Estimated by a model fitted to DFT

According to ML-predicted HSE, Te on Si's site next to interstitial N in 3C-SiC [F-43m] has an E_bind (Te_Si[2+] + N_i[-] ⇌ (Te_Si-N_i)[+], positive = bound) of 1.2 eV.

At the estimated HSE level, the V_O–C_O pair in rutile SnO2 shows an E_bind (neutral pair from neutral constituents, positive = bound) of 1.83 eV.

According to ML-predicted HSE, Si on O's site next to Ti on Y's site in cubic Y2O3 [Ia-3] has an E_bind (Si_O[2+] + Ti_Y[+] ⇌ (Si_O-Ti_Y)[3+], positive = bound) of 1.43 eV.

According to ML-predicted HSE, Y on Al's site next to interstitial Mn in alpha-Al2O3 [R-3c] has an E_bind (Y_Al[0] + Mn_i[4+] ⇌ (Y_Al-Mn_i)[4+], positive = bound) of 0.22 eV.

At the ML-estimated HSE level, Ag on Be's site next to a vacancy of O in bromellite (BeO) shows an E_bind (n-type limit, EF = Ec, positive = bound) of 0.3 eV.

At the ML-predicted HSE level, interstitial Cu next to interstitial Mn in β-Ga2O3 [C2/m] shows an E_bind (Cu_i[2+] + Mn_i[3+] ⇌ (Cu_i-Mn_i)[5+], positive = bound) of -1.4 eV.

At the ML-estimated HSE level, a substitutional vanadium dopant adjacent to a substitutional Sc dopant in cubic diamond (C) shows an E_bind (Sc_C[+] + vanadium_C[+] ⇌ (Sc_C-vanadium_C)[2+], positive = bound) of 2.68 eV.

According to ML-estimated HSE, the V_Zr–La_Hf pair in ordered Hf0.5Zr0.5O2 [Pc] (ordered alloy phase) has an E_bind (EF = Ev + Eg/2, positive = bound) of -0.12 eV.

At the estimated HSE level, the Sc_Si–P_Si pair in beta-Si3N4 shows an E_bind (P_Si[-] + Sc_Si[-] ⇌ (P_Si-Sc_Si)[2-], positive = bound) of -0.02 eV.

According to ML-HSE, the Fe_i–S_Si pair in zinc-blende Si0.5Ge0.5 (ordered alloy phase) has an E_bind (S_Si[+] + Fe_i[0] ⇌ (S_Si-Fe_i)[+], positive = bound) of 0.36 eV.

According to ML-estimated HSE, the Cu_i–Si_Hf pair in HfSiO4 [I41/amd] has an E_bind (Si_Hf[-] + Cu_i[+] ⇌ (Si_Hf-Cu_i)[0], positive = bound) of 2.3 eV.

At the ML-estimated HSE level, the C_i–K_Hf pair in polar orthorhombic HfO2 [Pca21] shows an E_bind (neutral pair from neutral constituents, positive = bound) of 6.59 eV.

At the estimated HSE level, Cl on N's site next to Zr on Ga's site in wurtzite GaN [P63mc] shows an E_bind (neutral pair from neutral constituents, positive = bound) of 0.24 eV.

According to ML-predicted HSE, the Ni_i–Pt_Si pair in diamond cubic Si [Fd-3m] has an E_bind (Pt_Si[-] + Ni_i[0] ⇌ (Pt_Si-Ni_i)[-], positive = bound) of 0.55 eV.

At the surrogate HSE level, the Li_i–Nb_W pair in 2H-WS2 [P63/mmc] shows an E_bind (EF = Ev + Eg/2, positive = bound) of 0.46 eV.

According to estimated HSE, the S_As–Cd_Ga pair in ZB GaAs has an E_bind (neutral pair from neutral constituents, positive = bound) of 2 eV.

According to estimated HSE, the Hf_Zn–Ag_Zn pair in zincite (ZnO) has an E_bind (p-type limit, EF = Ev, positive = bound) of -0.03 eV.

According to surrogate HSE, the Hf_B–Ca_B pair in zinc-blende BN has an E_bind (Ca_B[+] + Hf_B[+] ⇌ (Ca_B-Hf_B)[2+], positive = bound) of 0.59 eV.

According to estimated HSE, the Si_i–As_O pair in α-quartz SiO2 has an E_bind (As_O[-] + Si_i[0] ⇌ (As_O-Si_i)[-], positive = bound) of 1.69 eV.

According to estimated HSE, the Fe_i–Fe_Al pair in wurtzite AlN [P63mc] has an E_bind (neutral pair from neutral constituents, positive = bound) of 1.48 eV.

At the estimated HSE level, the Re_Mg–F_O pair in MgO [Fm-3m] shows an E_bind (F_O[+] + Re_Mg[-] + e⁻ ⇌ (F_O-Re_Mg)[-], positive = bound) of 1.07 eV.

At the ML-predicted HSE level, the C_i–C_i pair in zinc-blende ZnTe shows an E_bind (p-type limit, EF = Ev, positive = bound) of 0.98 eV.

According to ML-HSE, the Be_i–F_O pair in cubic In2O3 has an E_bind (F_O[+] + Be_i[2+] ⇌ (F_O-Be_i)[3+], positive = bound) of -0.74 eV.

According to ML-predicted HSE, the S_Se–Hf_W pair in 2H-WSe2 [P63/mmc] has an E_bind (neutral pair from neutral constituents, positive = bound) of 0.19 eV.

According to ML-HSE, O on S's site next to Sc on Mo's site in 2H-MoS2 [P63/mmc] has an E_bind (O_S[0] + Sc_Mo[-] ⇌ (O_S-Sc_Mo)[-], positive = bound) of 0.62 eV.

According to ML-estimated HSE, an interstitial vanadium atom adjacent to a substitutional Na impurity at the Zn site in zinc-blende ZnS [F-43m] has an E_bind (Na_Zn[-] + vanadium_i[0] ⇌ (Na_Zn-vanadium_i)[-], positive = bound) of 0.3 eV.

At the estimated HSE level, the Si_F–Cl_F pair in α-CaF2 shows an E_bind (n-type limit, EF = Ec, positive = bound) of 0.78 eV.

According to surrogate HSE, the P_i–Zn_In pair in zinc-blende InP [F-43m] has an E_bind (Zn_In[-] + P_i[3+] ⇌ (Zn_In-P_i)[2+], positive = bound) of 1.7 eV.

According to ML-HSE, the Na_Zr–Mn_Zr pair in monoclinic ZrO2 [P21/c] has an E_bind (Mn_Zr[2+] + Na_Zr[-] ⇌ (Mn_Zr-Na_Zr)[+], positive = bound) of 0.87 eV.

At the ML-HSE level, Sn on Ge's site next to Te on Ge's site in diamond-cubic Ge [Fd-3m] shows an E_bind (p-type limit, EF = Ev, positive = bound) of 0.06 eV.

According to surrogate HSE, the W_Ti–C_O pair in anatase (TiO2) has an E_bind (C_O[4+] + W_Ti[2+] ⇌ (C_O-W_Ti)[6+], positive = bound) of -0.39 eV.

At the surrogate HSE level, the F_O–As_O pair in α-SnO [P4/nmm] shows an E_bind (neutral pair from neutral constituents, positive = bound) of 0.99 eV.